Formula & Theory & Remark & Rigid work of separation [J/m²] \\
\hline
crystalline Mo$_3$Zn electrode on a-ZrO$_2$ & ML-r2SCAN meta-GGA & a learned potential made the glass & 2.39 \\
Ir$_3$Pd electrode on a-HfO$_2$ & ML-r2SCAN meta-GGA & a learned potential made the glass & 1.57 \\
Co$_3$Lu electrode on a-ZrO$_2$ & ML-r2SCAN meta-GGA & a learned potential made the glass & 3.38 \\
Mg$_3$Zr electrode on a-Al$_2$O$_3$ & ML-r2SCAN meta-GGA & a learned potential made the glass & 1.62 \\
Al3Zr on amorphous Al2O3 with 7 O/nm² between them & ML-r2SCAN meta-GGA & a learned potential made the glass & 2.44 \\
Au$_3$Zr electrode on a-Al$_2$O$_3$ & ML-r2SCAN meta-GGA & a learned potential made the glass & 1.37 \\
crystalline Hf$_3$WN$_4$ electrode on a-Al$_2$O$_3$, with 7 interfacial O atoms per nm² & ML-r2SCAN meta-GGA & a learned potential made the glass & 4.44 \\
crystalline MoAlN2 on amorphous HfO2 with 4.5 O/nm² between them & ML-r2SCAN meta-GGA & a learned potential made the glass & 4.55 \\
OsY electrode on a-ZrO$_2$ & ML-r2SCAN meta-GGA & a learned potential made the glass & 3.70 \\
InTi electrode on a-Al$_2$O$_3$ & ML-r2SCAN meta-GGA & a learned potential made the glass & 0.99 \\
crystalline Zr3WC4 on amorphous HfSiO4 with 2 O/nm² between them & ML-r2SCAN meta-GGA & a learned potential made the glass & 2.16 \\
PtLu on amorphous Al2O3 & ML-r2SCAN meta-GGA & a learned potential made the glass & 2.40 \\
largely disordered Mg electrode on a-Al$_2$O$_3$, with 7 interfacial O atoms per nm² & ML-r2SCAN meta-GGA & a learned potential made the glass & 2.93 \\
Cu$_3$W electrode on a-ZrO$_2$ & ML-r2SCAN meta-GGA & a learned potential made the glass & 1.39 \\
W$_3$Sr electrode on a-Al$_2$O$_3$ & ML-r2SCAN meta-GGA & a learned potential made the glass & 2.01 \\
largely disordered CdPt electrode on a-ZrO$_2$ & ML-r2SCAN meta-GGA & a learned potential made the glass & 1.38 \\
Bi$_3$Y electrode on a-HfO$_2$, with 4.5 interfacial O atoms per nm² & ML-r2SCAN meta-GGA & a learned potential made the glass & 3.23 \\
crystalline Zr3MoC4 on amorphous HfO2 & ML-r2SCAN meta-GGA & a learned potential made the glass & 1.80 \\
CrSi3 on amorphous ZrO2 & ML-r2SCAN meta-GGA & a learned potential made the glass & 1.79 \\
BaLa electrode on a-ZrO$_2$ & ML-r2SCAN meta-GGA & a learned potential made the glass & 3.13 \\
MgSc on amorphous HfO2 with 7 O/nm² between them & ML-r2SCAN meta-GGA & a learned potential made the glass & 3.40 \\
Al$_3$Sr electrode on a-ZrO$_2$ & ML-r2SCAN meta-GGA & a learned potential made the glass & 1.96 \\
Lu electrode on a-HfO$_2$, with 4.5 interfacial O atoms per nm² & ML-r2SCAN meta-GGA & a learned potential made the glass & 4.54 \\
crystalline Hf3Al on amorphous HfSiO4 & ML-r2SCAN meta-GGA & a learned potential made the glass & 2.97 \\
largely disordered RuZr on amorphous HfO2 & ML-r2SCAN meta-GGA & a learned potential made the glass & 3.89 \\
crystalline RuC on amorphous ZrO2 with 7 O/nm² between them & ML-r2SCAN meta-GGA & a learned potential made the glass & 2.66 \\
crystalline ReV electrode on a-ZrO$_2$, with 2 interfacial O atoms per nm² & ML-r2SCAN meta-GGA & a learned potential made the glass & 3.32 \\
Nb$_3$Pt electrode on a-ZrO$_2$ & ML-r2SCAN meta-GGA & a learned potential made the glass & 3.27 \\
largely disordered NiW electrode on a-Al$_2$O$_3$, with 7 interfacial O atoms per nm² & ML-r2SCAN meta-GGA & a learned potential made the glass & 1.81 \\
Be$_3$V electrode on a-ZrO$_2$, with 4.5 interfacial O atoms per nm² & ML-r2SCAN meta-GGA & a learned potential made the glass & 3.41 \\
BaTi electrode on a-HfSiO$_4$ & ML-r2SCAN meta-GGA & a learned potential made the glass & 2.52 \\
crystalline HfTaC2 on amorphous HfO2 & ML-r2SCAN meta-GGA & a learned potential made the glass & 2.04 \\